Within ML-r²SCAN, Al4O14PdSi2Te in P21/c, no. 14 is found to have a CBM effective mass of 11 m₀.
C11H15LaO10 in P-1, no. 2 was studied in ML-r2SCAN+rVV10, where its CBM effective mass equals 9 m₀.
AgBaSe3Y in P21/m, no. 11 was studied in ML-r2SCAN+rVV10, where its CBM effective mass equals 0.5 m₀.
CdBe3Se4 in Pmn21 was studied in ML-r2SCAN+rVV10, where its CBM effective mass equals 0.4 m₀.
CuNiO6Ti2 in P21, no. 4 was studied in ML-r2SCAN+U, where its CBM effective mass equals 8 m₀.
Within ML-r²SCAN, AlLa3MnS7 in P63, no. 173 is found to have a CBM effective mass of 5 m₀.
K8Cu7AgSe8 in P1 was studied in ML-r2SCAN+rVV10, where its CBM effective mass equals 0.5 m₀.
Within ML-r2SCAN+rVV10, OsSSe in Pmn21, no. 31 is found to have a CBM effective mass of 0.4 m₀.
AlLa2O6Rh in P21/c, no. 14 was studied in ML-r²SCAN, where its CBM effective mass equals 1.2 m₀.
As8GeMg2Ru2 in P-1, no. 2 was studied in ML-r²SCAN, where its CBM effective mass equals 0.5 m₀.
In2K8Na2OS7 in P1, no. 1 was studied in ML-r2SCAN+rVV10, where its CBM effective mass equals 0.4 m₀.
Al7O10 in C2/m, no. 12 was studied in ML-r²SCAN, where its CBM effective mass equals 1.1 m₀.
elpasolite CrF6NaRb2 was studied in ML-r2SCAN+U, where its CBM effective mass equals 6 m₀.
AgP2RhS6 in P-31c, no. 163 was studied in ML-r2SCAN+rVV10, where its CBM effective mass equals 1.7 m₀.
Sc13Sn2Bi3O28 in P21/c was studied in ML-r2SCAN+rVV10, where its CBM effective mass equals 1.4 m₀.
BaOSZn in P63mc, no. 186 was studied in ML-r²SCAN, where its CBM effective mass equals 0.3 m₀.
Within ML-r2SCAN+rVV10, AgCl8FeH2 in P-1, no. 2 is found to have a CBM effective mass of 6 m₀.
Br40Ge5K12Na18 in P1, no. 1 was studied in ML-r2SCAN+rVV10, where its CBM effective mass equals 2.3 m₀.
Within ML-r²SCAN, AsCa2K3O6 in C2/m, no. 12 is found to have a CBM effective mass of 0.5 m₀.
AuBaTe3Y in Cmcm, no. 63 was studied in ML-r2SCAN+rVV10, where its CBM effective mass equals 0.6 m₀.
GaO in R3m, no. 160 was studied in ML-r²SCAN, where its CBM effective mass equals 0.25 m₀.
ZnNi4O5 in C2/m was studied in ML-r2SCAN+U, where its CBM effective mass equals 0.3 m₀.
Within ML-r²SCAN, C17H18ClNO in P-1, no. 2 is found to have a CBM effective mass of 7 m₀.
Within ML-r²SCAN, GaMgS4Sc in Imma, no. 74 is found to have a CBM effective mass of 0.24 m₀.
AlCl12Na2RhSr2 in Cc, no. 9 was studied in ML-r2SCAN+rVV10, where its CBM effective mass equals 8 m₀.
Within ML-r²SCAN, B4Bi2EuGa3O15 in C2, no. 5 is found to have a CBM effective mass of 30 m₀.
Nb5Sb(PO4)6 in P1 was studied in ML-r2SCAN+U, where its CBM effective mass equals 13 m₀.
Within ML-r2SCAN+rVV10, KAg2VO4 in C2/c is found to have a CBM effective mass of 1.5 m₀.
Cs3IO5 in Cmcm, no. 63 was studied in ML-r²SCAN, where its CBM effective mass equals 0.7 m₀.
InNaTe4Zn2 in Pmn21, no. 31 was studied in ML-r²SCAN, where its CBM effective mass equals 0.16 m₀.
AlIn2Ir3Se9 in P21/m, no. 11 was studied in ML-r2SCAN+rVV10, where its CBM effective mass equals 0.7 m₀.
Within ML-r²SCAN, Cu3(TaO4)F3 in R3 is found to have a CBM effective mass of 11 m₀.